Surrogate-model predictions

R-3m Ba2NF(10-14)/R-3m NaInS2(10-14) interface / ML-r2SCAN+rVV10 / work of separation W_sep: 1.02 J/m2
P42/mnm CrO2(110)/F-43m GaN(110) interface / ML-r2SCAN+rVV10 (remark: this method failed a lab check: work of separation) / work of separation W_sep: 1.37 J/m2
Fd-3m MgCu2(110) on P6/mmm NbAu2(11-20) / ML-r2SCAN+rVV10 / work of separation W_sep: 3.27 J/m2
I4/mcm CuAl2(211)/Pm-3m SrHg(111) interface / ML-r2SCAN+rVV10 / work of separation W_sep: 1.7 J/m2
R-3m CuFeO2(01-12) on I-42m Cu2CdSnTe4(001) / ML-r2SCAN+rVV10 / work of separation W_sep: 0.65 J/m2
Fd-3m YPt2(111)/P21/m MoTe2(001) interface / ML-r2SCAN+rVV10 / work of separation W_sep: 1.58 J/m2
Fm-3m Co(100)/Fm-3m Fe3Si(100) interface / ML-r2SCAN+rVV10 / work of separation W_sep: 5.02 J/m2
Cmcm TiSi2(010)/Immm RbO(013) interface / ML-r2SCAN+rVV10 (remark: this method failed a lab check: work of separation) / work of separation W_sep: 0.43 J/m2
Pnnm OsP2(101)/Fm-3m SnF3(100) interface / ML-r2SCAN+rVV10 / work of separation W_sep: 0.72 J/m2
Pmc21 AlInN2(100) [wurtzite (11-20)] on R-3 CaSnO3(01-12) / ML-r2SCAN+rVV10 / work of separation W_sep: 2.78 J/m2
P6/mmm ScB2(11-20)/P63/mmc C(0001) interface / ML-r2SCAN+rVV10 / work of separation W_sep: 0.73 J/m2
Ibam Ti6Ge5(010)/R-3m RbHoO2(10-14) interface / ML-r2SCAN+rVV10 (remark: this method failed a lab check: work of separation) / work of separation W_sep: 1.31 J/m2